In place of calculations or measurements, all entries below give a machine-learned model's estimate of what the named method would yield. Some random noise has been added.

The value we adopt for the surrogate r2SCAN best-site segregation energy of interstitial N at the junction of ZrH and Si(110) (remark: an idealized interface) is -3.5 eV.
With exchange and correlation described by surrogate r2SCAN, the minimum segregation energy (interface minus semiconductor interior, at the most favourable site) for the F_i defect at the NiSi2 (fluorite type)/SiGe(110) interface (remark: an idealized interface) is about 0.08 eV.
The surrogate r2SCAN data give the energy of segregation (dopant at the optimal interface site minus dopant in the semiconductor) for substitutional As at the buried interface of Ni2P (relaxed from COD 1537576)-covered Ge(001) (remark: an idealized interface) as -1.05 eV.
When an interface between PtIn2 and Si(001) containing the Mn_i defect (remark: an idealized interface) is treated with surrogate r2SCAN, the segregation energy is -1.88 eV.
We report the surrogate r2SCAN interface segregation energy for substitutional Se on the Si site at the interface that SiGe(110) forms with Li (remark: an idealized interface) as -2.45 eV.
The bulk-to-interface segregation energy for the Nb interstitial at an interface site in the Pb/Ge(001) stack (remark: an idealized interface), according to surrogate r2SCAN, is -1.9 eV.
Note that the surrogate r2SCAN segregation energy (final minus initial energy as the dopant leaves the semiconductor interior for the best interface site) for one Co atom in an interstitial position at the interface between amorphous Ta0.9Nb0.1O2.5 and Si(001) (remark: an idealized interface; a learned potential made the glass) is about -0.5 eV.
For interstitial Mo at the interface between Ni3Ge (Cu3Au type) and Ge(111) (remark: an idealized interface), surrogate r2SCAN gives the dopant segregation energy (best interface site relative to the semiconductor interior, negative if the interface is preferred) as -3.52 eV.
The short answer is that the surrogate r2SCAN interface segregation energy (lowest-energy interface site minus semiconductor bulk site) for the S interstitial at the junction of WGe2 and Si(111) (remark: an idealized interface) is about -2.5 eV.
Modelling the Na_i defect where Mo3Si (A15) meets SiGe(110) (remark: an idealized interface) with surrogate r2SCAN, one finds that the interfacial segregation energy (energy at the preferred interface site, taking the semiconductor interior as zero) is -0.76 eV.
The surrogate r2SCAN segregation energy (final minus initial energy as the dopant leaves the semiconductor interior for the best interface site) for Al on the Si sublattice placed at the Hf4CuSi4 (relaxed from COD 7213544)-on-Si(001) interface (remark: an idealized interface) is about -1.4 eV.
The value we adopt for the surrogate r2SCAN interface segregation energy (referenced to the dopant inside the semiconductor, negative if the best interface site attracts it) of a substitutional N atom at the buried interface of Sr-covered Si(110) (remark: an idealized interface) is -4.1 eV.
Checked the surrogate r2SCAN segregation energy (energy change on moving the dopant from inside the semiconductor to its most stable interface site) for Sn on the Si sublattice where Er5Si3 meets Si(001) (remark: an idealized interface) and got -0.3 eV.
System: interstitial Nb located at the Si(111)/Sr boundary (remark: an idealized interface); functional: surrogate r2SCAN; bulk-to-interface segregation energy: about -0.4 eV.
If you need the segregation energy per dopant atom for amorphous Ca0.8Ge0.2O1.2 on SiGe(001) with interstitial Cr at the interface (remark: an idealized interface; a learned potential made the glass), surrogate r2SCAN gives -2.02 eV.
